Estimates from a network trained on simulations for materials that may not exist:

ML-DFT-r2SCAN predicts that the (001) surface of GaAl$_{5}$Pt$_{3}$Na [#59] has a surface energy γ of 0.3 J/m2.
ML-DFT-r2SCAN gives the (100) surface of KLiO [P4/nmm] a surface energy γ of 0.5 J/m2.